All results below come from a machine-learned surrogate that estimates what the named method would give; none is a calculation or measurement. Some random noise has been added.

Question: For the F–Cu complex (F_Si–Cu_i) in zinc-blende Si0.5Ge0.5 (ordered alloy), what is the binding energy (positive if they attract) (between neutral defects) in surrogate HSE06 hybrid DFT? Answer: 2.02 eV.
The minimum segregation energy (interface minus semiconductor interior, at the most favourable site) that surrogate r2SCAN meta-GGA assigns to Zn at a site normally held by Si at the interface of Ta on Si(110) (remark: an idealized interface) is -1.6 eV.
Entry for manganese at an interstitial site neighboring molybdenum at an interstitial site in tetragonal tin monoxide: surrogate HSE06 hybrid DFT binding energy (positive if they attract) (between neutral defects) = about 0.7 eV.
We report the surrogate HSE06 hybrid DFT full dissociation energy (cost of separating the cluster into a vacancy and individual dopants, all neutral) for a monovacancy with two N and two Mg substituted in its first shell in diamond cubic Si (Fd-3m) as 7.3 eV.
The surrogate HSE06 hybrid DFT data give the binding energy E_b (neutral defects, > 0 is attractive) for Bi substituting for O next to Re substituting for Si (Bi_O–Re_Si) in alpha-quartz silica (P3221, No. 154) as 2.48 eV.
For a system consisting of C on Si's site next to Cd on Si's site in zinc-blende SiGe (F-43m, an ordered alloy), the surrogate HSE06 hybrid DFT binding energy (positive if they attract) (between neutral defects) is 0.18 eV.
For C-terminated WC(0001) coated with Zn(0001), with Cl at 3/4 monolayer coverage at the boundary (remark: this method has passed no lab check, and failed one on pairs that react), the work of separation expected from surrogate r2SCAN+rVV10 is about 0.60 J/m².
Result for a complex of one vacancy and two Mg on adjoining lattice sites in Ge after capturing interstitial Co (remark: all defects neutral), surrogate HSE06 hybrid DFT level, binding energy of the added interstitial: 1.76 eV.
The surrogate HSE06 hybrid DFT value of the binding energy (positive if they attract) (between neutral defects) for N on O's site next to interstitial Mo in β-Ga2O3 (C2/m) is about 3.7 eV.
We report the surrogate r2SCAN meta-GGA work of separation for the Mo(110)/Mo2N(001) boundary decorated with P at an areal density of 12.9 nm^-2 (remark: not checked against measurements) as 1.8 J/m².
